AgScGeS<sub>3</sub> in Cmcm was studied in ML-DFT (r2SCAN), where its conduction-band effective mass equals 0.5 m₀.
ordered Ba<sub>0.5</sub>Ca<sub>0.5</sub>YScO<sub>4</sub> in Cmcm was studied in ML-DFT (r2SCAN), where its conduction-band effective mass equals 0.8 m₀.
Within ML-DFT (r2SCAN), Sr3Sc2Ge3O12 in Ia-3d is found to have a conduction-band effective mass of 0.5 m₀.
La<sub>8</sub>Ge<sub>5</sub>ON<sub>14</sub> in P-1 was studied in ML-DFT (r2SCAN), where its conduction-band effective mass equals 1.9 m₀.
Within ML-DFT (r2SCAN), ordered K<sub>0.5</sub>Na<sub>0.5</sub>GaH<sub>4</sub> in Pbca is found to have a conduction-band effective mass of 0.7 m₀.
Within ML-DFT (r2SCAN), Sr3CrO6 in C2/m is found to have a conduction-band effective mass of 2.3 m₀.
ScAs<sub>3</sub>S<sub>6</sub> in C2/m was studied in ML-r2SCAN+rVV10, where its conduction-band effective mass equals 0.4 m₀.
KAl<sub>3</sub>Zn<sub>3</sub>In<sub>3</sub>Cl<sub>19</sub>F<sub>4</sub> in P4/m was studied in ML-DFT (r2SCAN), where its conduction-band effective mass equals 2.0 m₀.
ordered CaZnTeSe<sub>0.25</sub>S<sub>0.75</sub> in R3m was studied in ML-r2SCAN+rVV10, where its conduction-band effective mass equals 0.3 m₀.
Within ML-DFT (r2SCAN), cesium thallium copper fluoride (Cs<sub>2</sub>TlCuF<sub>6</sub>) in P-3m1 is found to have a conduction-band effective mass of 1.6 m₀.
Within ML-DFT (r2SCAN), ScSi2O6 in C2/c is found to have a conduction-band effective mass of 19 m₀.
Within ML-DFT (r2SCAN), InGe<sub>3</sub>N<sub>5</sub> in P2<sub>1</sub> is found to have a conduction-band effective mass of 0.22 m₀.
Within ML-DFT (r2SCAN), Ag2TiSnS4 in Pmn21 is found to have a conduction-band effective mass of 1.7 m₀.
Within ML-DFT (r2SCAN), radium chromium nitride (Ra<sub>3</sub>CrN<sub>4</sub>) in Pmn2<sub>1</sub> is found to have a conduction-band effective mass of 1.3 m₀.
SrCa3Sc2Sb2MoO15 in P-1 was studied in ML-DFT (r2SCAN), where its conduction-band effective mass equals 1.7 m₀.
Within ML-DFT (r2SCAN), NaCoGe2O6 in C2/c is found to have a conduction-band effective mass of 6 m₀.
magnesium cobalt fluoride (MgCoF<sub>6</sub>) in R-3 was studied in ML-r2SCAN+U, where its conduction-band effective mass equals 28 m₀.
Within ML-DFT (r2SCAN), Te<sub>2</sub>OBrF in Cmme is found to have a conduction-band effective mass of 0.4 m₀.
Within ML-DFT (r2SCAN), Ca<sub>2</sub>BiSbO<sub>6</sub> in P2<sub>1</sub>/m is found to have a conduction-band effective mass of 0.6 m₀.
Within ML-r2SCAN+rVV10, Sr<sub>10</sub>N<sub>5</sub>Cl<sub>4</sub>F in R-3m is found to have a conduction-band effective mass of 0.6 m₀.
Within ML-r2SCAN+rVV10, Cs8In2I5Br5 in R-3m is found to have a conduction-band effective mass of 1.0 m₀.
CsRe(PO<sub>4</sub>)<sub>2</sub> in P-3 was studied in ML-DFT (r2SCAN), where its conduction-band effective mass equals 4 m₀.
Within ML-r2SCAN+rVV10, (HI)(I<sub>2</sub>) in P-1 is found to have a conduction-band effective mass of 0.7 m₀.
thallium tin chloride (TlSnCl<sub>3</sub>) in R-3 was studied in ML-r2SCAN+rVV10, where its conduction-band effective mass equals 1.1 m₀.
ordered RbCdInBr<sub>3.6</sub>Cl<sub>2.4</sub> in P312 was studied in ML-r2SCAN+rVV10, where its conduction-band effective mass equals 0.5 m₀.
NiAlAtO<sub>6</sub> in P4<sub>2</sub>nm was studied in ML-r2SCAN+U, where its conduction-band effective mass equals 0.4 m₀.
Within ML-DFT (r2SCAN), barium gold fluoride (BaAu<sub>2</sub>F<sub>8</sub>) in Pnnm is found to have a conduction-band effective mass of 5 m₀.
CsK3Se2 in Pmc21 was studied in ML-r2SCAN+rVV10, where its conduction-band effective mass equals 0.3 m₀.
Within ML-DFT (r2SCAN), LiBa<sub>2</sub>BrO<sub>6</sub> in Fm-3m is found to have a conduction-band effective mass of 0.6 m₀.
strontium beryllium copper oxide (Sr<sub>2</sub>Be<sub>9</sub>CuO<sub>12</sub>) in I-4m2 was studied in ML-DFT (r2SCAN), where its conduction-band effective mass equals 11 m₀.
C4H18Ga10O2 in Cmc21 was studied in ML-r2SCAN+rVV10, where its conduction-band effective mass equals 0.7 m₀.
Within ML-DFT (r2SCAN), FrEr(SiO<sub>3</sub>)<sub>2</sub> in C2/c is found to have a conduction-band effective mass of 0.4 m₀.